Estimates for ideal, clean interfaces

When R-3m Sr3V2O8(0001) on R-3m Sb2Te3(0001) is calculated with ML-r2SCAN+rVV10, the work of separation is 0.31 J/m².
When the hexagonal NiSb(0001)/hexagonal Zr(10-11) interface is calculated with ML-r2SCAN+rVV10, the work of separation is 4.1 J/m².
When the cubic TiC(100)/orthorhombic CaPtO3(010) interface is calculated with ML-r2SCAN+rVV10 (remark: this method failed a lab check: work of separation), the work of separation is 1.81 J/m².
We ran ML-r2SCAN+rVV10 on the cubic PtAs2(110)/cubic Xe(110) interface and found that its work of separation is 0.25 J/m².